Estimated by a model fitted to DFT

[ML-estimated HSE06] α-Al2O3, Mg_Al-Mn_Al pair: charge-conserving binding energy for Mg_Al(-1) + Mn_Al(0) → Mg_Al–Mn_Al(-1) = 0.14 eV
[ML-estimated HSE] In1 P1 [#216], migration of the vanadium interstitial, zinc-blende, 5+ charge state: migration barrier = 2.3 eV
[ML-predicted HSE06] Si2N2O [Cmc21], O_N-V_O pair: neutral binding energy = 0.88 eV
[surrogate r2SCAN] bcc Ta, Te_Ta–V_Ta pair: migration barrier = 1.11 eV